Surrogate-model predictions

1. R32 Ni3S2(01-12) on Pnma BaCl2(100): ML-predicted r2SCAN+rVV10 (remark: this method failed a lab check: work of separation) work of separation per unit area 0.67 J m⁻²
2. Im-3m Na(110)/I4/mcm Mo2B(211): ML-predicted r2SCAN+rVV10 work of separation per unit area 1.43 J m⁻²
3. P4/mmm CoPt(101) on I4/mcm V5Si3(101): ML-predicted r2SCAN+rVV10 work of separation per unit area 4.4 J m⁻²
4. P2_1/c Ag2SiS3(001)/Pm-3m BaSnO3(100): ML-predicted r2SCAN+rVV10 work of separation per unit area 0.68 J m⁻²
5. Im-3m Cr(110)/I-42d AgInSe2(110): ML-predicted r2SCAN+rVV10 (remark: this method failed a lab check: work of separation) work of separation per unit area 2.13 J m⁻²
6. P3_221 SiO2(10-10)/Immm Na2PtO2(011): ML-predicted r2SCAN+rVV10 work of separation per unit area 2.7 J m⁻²
7. Cmcm NbB(001) on Pm-3m SrMg(110): ML-predicted r2SCAN+rVV10 work of separation per unit area 1.88 J m⁻²
8. P-6m2 MoP(0001)/Pm-3m SrTl(100): ML-predicted r2SCAN+rVV10 work of separation per unit area 2.81 J m⁻²